Estimates for ideal, clean interfaces

| Formula | Theory | Remark | Work of separation [J/m²] |
|---|---|---|---|
| Sc(0001) on Ta2O5(110) (B-type pentoxide structure) | ML-r2SCAN+rVV10 | this method failed a lab check: a work of adhesion's change between two substrates | 2.8 |
| MgAu (110) grown on Re (10-10) | ML-r2SCAN+rVV10 | - | 3 |
| SrZn2As2 (0001) grown on InSe (0001) (P-6m2) | ML-r2SCAN+rVV10 | - | 0.5 |
| P63/mmc Ru(10-10) on R-3m RbLuSe2(10-14) | ML-r2SCAN+rVV10 | this method failed a lab check: work of separation | 1.8 |
| V3S (100) grown on TmIn3 (100) | ML-r2SCAN+rVV10 | - | 2.8 |
| Fm-3m Ac(111) on Im-3m Ta(111) | ML-r2SCAN+rVV10 | - | 2.8 |
| Na (110)–NiGe (210) interface | ML-r2SCAN+rVV10 | this method has passed no lab check, and failed one on pairs that react | 1.5 |
| P63/m Nb3Se4(11-20) on I41md TaAs(001) | ML-r2SCAN+rVV10 | - | 2.1 |
| Pnma TiSi(110) on P2/c InNbO4(110) | ML-r2SCAN+rVV10 | this method failed a lab check: work of separation | 1.6 |
| MgBr2 (0001) grown on AgInO2 (11-20) | ML-r2SCAN+rVV10 | - | 0.3 |
| Au (110) grown on Pb2O3 (10-1) | ML-r2SCAN+rVV10 | this method failed a lab check: work of separation | 1.2 |
| Fm-3m LiF(100) on P21/m Bi2In4S9(100) | ML-r2SCAN+rVV10 | - | 0.2 |
| CoGa3 (100) grown on CoSi (100) | ML-r2SCAN+rVV10 | - | 2.7 |
| TmAu (100) grown on BaS3 (001) | ML-r2SCAN+rVV10 | this method failed a lab check: work of separation | 3.3 |
| SrZnO2 (100) grown on MgPSe3 (0001) | ML-r2SCAN+rVV10 | - | 0.3 |
| P4/nmm ZrSiSe(001) on C2/m In2Ge2O7(010) | ML-r2SCAN+rVV10 | this method failed a lab check: work of separation | 0.5 |
| Cu2CdGeTe4 (001) grown on BeO2H2 (011) | ML-r2SCAN+rVV10 | - | 0.2 |
| YB6 (111) grown on SrHg (110) | ML-r2SCAN+rVV10 | - | 1.2 |
| Ni (111)–rutile-type TiO2 (100) interface | ML-r2SCAN+rVV10 | this method failed a lab check: a work of adhesion's change between two substrates | 1 |
| Dy2O2Te (101) grown on ZrSe2 (0001) | ML-r2SCAN+rVV10 | - | 0.5 |
| Au (111) grown on IrSi (011) | ML-r2SCAN+rVV10 | - | 2.5 |
| Ca4Bi2O (001) grown on Ca3SnO (110) | ML-r2SCAN+rVV10 | - | 0.7 |
| Bi (01-15) grown on Ti2InN (0001) | ML-r2SCAN+rVV10 | - | 2.4 |
| Cr (110)–IrO2 (110) interface | ML-r2SCAN+rVV10 | this method has passed no lab check, and failed one on pairs that react | 4.3 |
| Mo3Ge (100) grown on ScS (100) | ML-r2SCAN+rVV10 | - | 2 |
| P63mc InN(0001)A on F-43m GaN(111)A | ML-r2SCAN+rVV10 | - | 2.4 |
| K2O (110) grown on SnO2 (110) | ML-r2SCAN+rVV10 | - | 1.7 |
| Im-3m Na(110) on Fd-3m LaRh2(110) | ML-r2SCAN+rVV10 | - | 1.2 |
| Dy (10-11) grown on PtCoO2 (01-12) | ML-r2SCAN+rVV10 | - | 4.1 |
| CsGeI3 (11-20) grown on cubic CdS (110) | ML-r2SCAN+rVV10 | - | 0.3 |
| LuMg (100) grown on rhombohedral Ga2O3 (01-12) | ML-r2SCAN+rVV10 | this method failed a lab check: work of separation | 3.7 |
| NbSe2 (0001) grown on RbYS2 (0001) | ML-r2SCAN+rVV10 | this method failed a lab check: work of separation | 0.3 |